At the ML-HSE level, GaBiO₃ (0001) (space group #148) (from the bulk band edges) shows an ionization energy of 5.35 eV.
At the ML-r²SCAN level, K₂RbFe(CN)₆ (0 0 1) (space group #14) (from the bulk band edges) shows an ionization energy of 6.20 eV.
At the ML-HSE level, barium tin oxide (112̄0) (space group #148) (from the bulk band edges) shows an ionization energy of 6.95 eV.
According to ML-HSE, the (101) surface of Y2GaO5 (space group I4/m) (from the bulk band edges) has an ionization energy of 6.80 eV.
According to ML-HSE, KCl₂ (1 1 0) (space group #88) (from the bulk band edges) has an ionization energy of 7.33 eV.
According to ML-HSE, the (213) surface of AgGaGe2 (space group I-42d) (from the bulk band edges) has an ionization energy of 4.67 eV.
At the ML-r2SCAN+rVV10 level, the (010) surface of KInSiTe4 (space group I222) (from the bulk band edges) shows an ionization energy of 5.09 eV.
According to ML-HSE, NdNiSb (1 1 0) (space group #216) (from the bulk band edges) (remark: 4f levels left out) has an ionization energy of 3.60 eV.
According to ML-r2SCAN+rVV10, LiMgInTeO₆ (1 0 0) (space group #33) (from the bulk band edges) has an ionization energy of 7.49 eV.
According to ML-HSE, FeSnSbO₆ (1 1 0) (space group #102) (from the bulk band edges) has an ionization energy of 8.83 eV.
At the ML-r²SCAN level, Na₁₄I₄BrClO₄ (011̄5) (space group #161) (from the bulk band edges) shows an ionization energy of 4.31 eV.
According to ML-HSE, the (011) surface of K3Cr(CN)6 (space group P21/c) (from the bulk band edges) has an ionization energy of 7.15 eV.